These calculated values have been blurred a little, so none is exact.

Approximate hybrid DFT (HSE06) predicts the binding energy (EF = Ev + Eg/2, positive means attraction) for a Ti–O defect pair (Ti_Si–O_C) in 4H-silicon carbide to be 0.9 eV.
For a Ge–Be defect pair (Ge_C–Be_C) in carbon (Fd-3m), approximate hybrid DFT (HSE06) gives the binding energy ((Be_C-Ge_C)^0 from Be_C^0 + Ge_C^0, positive means attraction) as about 3.47 eV.
Applied to Hf on Ga's site next to Mg on Ga's site in beta-Ga2O3 (C2/m), approximate hybrid DFT (HSE06) gives the binding energy (Fermi level at the host's own trapped hole's level, positive means attraction) as -0.01 eV.
For a Si–As defect pair (Si_Ga–As_N) in α-gallium(III) nitride, the binding energy ((As_N-Si_Ga)^+ from As_N^0 + Si_Ga^+, positive means attraction) at the approximate DFT (r2SCAN) level of theory is about -0.25 eV.
[approximate hybrid DFT (HSE06)] The binding energy ((Ag_Zn-Li_i)^+ from Ag_Zn^0 + Li_i^+, positive means attraction) for a Li–Ag defect pair (Li_i–Ag_Zn) in B4 zinc(II) oxide is about 0.5 eV.
Modelling a Sr–La defect pair (Sr_Hf–La_Zr) in ordered Hf0.5Zr0.5O2 (Pc, alloy in an ordered configuration) with approximate PBE0, one finds that the binding energy ((La_Zr-Sr_Hf)^3- from La_Zr^- + Sr_Hf^2-, positive means attraction) is about -0.1 eV.
For a vacancy–Sn defect pair (Va_As–Sn_In) in CuAu-I ordered In0.5Ga0.5As (alloy in an ordered configuration), the binding energy ((Sn_In-Va_As)^2+ from Sn_In^+ + Va_As^+, positive means attraction) expected from approximate DFT (r2SCAN) is about -0.26 eV.
Checked the approximate DFT (r2SCAN) binding energy ((C_O-Si_Al)^0 from C_O^- + Si_Al^+, positive means attraction) for C on O's site next to Si on Al's site in alpha-Al2O3 (R-3c) and got about 1.61 eV.
This section concerns a Ta–Sn defect pair (Ta_Hf–Sn_Hf) in m-hafnia (remark: some electrons of Sn_Hf–Ta_Hf(-2) may be the host's own), whose binding energy ((Sn_Hf-Ta_Hf)^2- from Sn_Hf^2- + Ta_Hf^0, positive means attraction) in approximate PBE0 is about -0.09 eV.
For a Na–B defect pair (Na_Mg–B_Mg) in rocksalt magnesia, the approximate hybrid DFT (HSE06) binding energy ((B_Mg-Na_Mg)^+ from B_Mg^+ + Na_Mg^0, positive means attraction) is about 0.83 eV.
The approximate hybrid DFT (HSE06) functional places the binding energy ((P_Si-Si_i)^+ from P_Si^+ + Si_i^0, positive means attraction) for P on Si's site next to interstitial Si in diamond cubic Si (Fd-3m) (remark: P_Si–Si_i(+1) has rearranged away from the named sites) at 1.06 eV.
In approximate hybrid DFT (HSE06), the binding energy ((Zn_Al-Zr_Al)^2+ from Zn_Al^+ + Zr_Al^+, positive means attraction) associated with Zn on Al's site next to Zr on Al's site in α-Al2O3 (R-3c) is about -0.35 eV.
[approximate hybrid DFT (HSE06)] The binding energy ((Va_Hf-Va_O)^3- from Va_Hf^4- + Va_O^+, positive means attraction) for an oxygen–hafnium divacancy (Va_O–Va_Hf) in hafnia (Pca2_1) (remark: v_Hf(-4) may not be converged; v_Hf can rearrange into a lower defect) is 1.79 eV.
Using approximate DFT (r2SCAN), we find that the binding energy ((C_Ga-Cd_Ga)^0 from C_Ga^+ + Cd_Ga^-, positive means attraction) for a Cd–C defect pair (Cd_Ga–C_Ga) in hexagonal gallium(III) nitride is 1.0 eV.
Within the approximate hybrid DFT (HSE06) approximation, the binding energy ((Cl_O-Hf_Zr)^- from Cl_O^- + Hf_Zr^0, positive means attraction) for a Hf–Cl defect pair (Hf_Zr–Cl_O) in m-zirconium dioxide takes the value about -0.06 eV.
For the binding energy (Fermi level at the host's own trapped hole's level, positive means attraction) for a vacancy–Si defect pair (Va_O–Si_Zr) in m-zirconium dioxide, the approximate hybrid DFT (HSE06) value is 0.35 eV.
The approximate hybrid DFT (HSE06) binding energy (EF = Ev + Eg/2, positive means attraction) for a vacancy–Si defect pair (Va_Ge–Si_Ge) in α-quartz germania (P3_121) (remark: Si_Ge–v_Ge(0) has rearranged away from the named sites; the host may rearrange around Si_Ge–v_Ge(0); Si_Ge–v_Ge can rearrange into a lower defect; v_Ge can rearrange into a lower defect) is about 0.12 eV.
